Estimates for ideal, clean interfaces

film of cubic SnTe (110) on cubic CdTe (110)
functional: ML-predicted r²SCAN+rVV10
W_sep: 0.58 J m-2

film of rhombohedral Y2C (0001) on cubic Li (111)
functional: ML-predicted r²SCAN+rVV10
W_sep: 1.17 J m-2

interface between Ce (111) and LaGaO3 (010) (orthorhombic perovskite structure)
functional: ML-predicted r²SCAN+rVV10
remark: this method failed a lab check: a work of adhesion's change between two substrates
W_sep: 3.87 J m-2

film of cubic Li (111) on cubic VH2 (111)
functional: ML-predicted r²SCAN+rVV10
W_sep: 1.52 J m-2

film of tetragonal MnGa (001) on monoclinic PbTi3O7 (001)
functional: ML-predicted r²SCAN+rVV10
remark: this method failed a lab check: work of separation
W_sep: 2.04 J m-2

film of cubic LiZn (111) on monoclinic HfZrO4 (001) [ferroelectric hafnia (100)]
functional: ML-predicted r²SCAN+rVV10
remark: this method failed a lab check: work of separation
W_sep: 1.24 J m-2

film of hexagonal CdSe (11-20) on tetragonal ZnP2 (001)
functional: ML-predicted r²SCAN+rVV10
W_sep: 0.98 J m-2

film of tetragonal Hf5Te4 (110) on tetragonal MoO2 (101)
functional: ML-predicted r²SCAN+rVV10
W_sep: 1.76 J m-2

film of cubic RuAl (110) on cubic Fe (110)
functional: ML-predicted r²SCAN+rVV10
W_sep: 4.36 J m-2

film of cubic Na (100) on tetragonal ZnSb2O6 (100)
functional: ML-predicted r²SCAN+rVV10
remark: this method failed a lab check: work of separation
W_sep: 2.26 J m-2

film of tetragonal MgTa2O6 (100) on tetragonal NiF2 (100)
functional: ML-predicted r²SCAN+rVV10
W_sep: 2.42 J m-2

Fd-3m MgAl2O4(110) on Pnma NdScO3(001)
functional: ML-predicted r²SCAN+rVV10
W_sep: 2.81 J m-2

film of cubic CoAl (110) on cubic PrH2 (111)
functional: ML-predicted r²SCAN+rVV10
W_sep: 1.95 J m-2

film of tetragonal In (001) on hexagonal TaGe2 (10-10)
functional: ML-predicted r²SCAN+rVV10
W_sep: 1.85 J m-2

film of rhombohedral RbNdS2 (0001) on orthorhombic Y3TaO7 (110)
functional: ML-predicted r²SCAN+rVV10
W_sep: 0.33 J m-2

interface between Fe (110) and MoSi2 (101) (molybdenum disilicide structure)
functional: ML-predicted r²SCAN+rVV10
remark: this method has passed no lab check, and failed one on pairs that react
W_sep: 4.13 J m-2